At the ML-r²SCAN+rVV10 level, amorphous Si70Ti24Zn6 oxide (remark: a learned potential made the glass) shows a density of 2.59 g/cm³.
According to ML-r²SCAN+rVV10, amorphous Si51B20Ni16Nb13 oxide (remark: a learned potential made the glass) has a density of 2.74 g/cm³.
According to ML-r²SCAN+rVV10, Ga14Se44Te42 glass (remark: a learned potential made the glass) has a density of 5.13 g/cm³.
According to ML-r²SCAN+rVV10, amorphous As41Sn15Te44 (remark: a learned potential made the glass) has a density of 5.56 g/cm³.
At the ML-r²SCAN+rVV10 level, Si0.76Hf0.24OxNy glass (N/(N+O) = 0.77) (remark: a learned potential made the glass) shows a density of 4.79 g/cm³.
At the ML-r²SCAN+rVV10 level, Ge11Se26Si49Te14 glass (remark: a learned potential made the glass) shows a density of 3.73 g/cm³.
At the ML-r²SCAN+rVV10 level, Ge24Se34Te42 glass (remark: a learned potential made the glass) shows a density of 4.88 g/cm³.
According to ML-r²SCAN+rVV10, amorphous In68Si22Co10 oxide (remark: a learned potential made the glass) has a density of 5.79 g/cm³.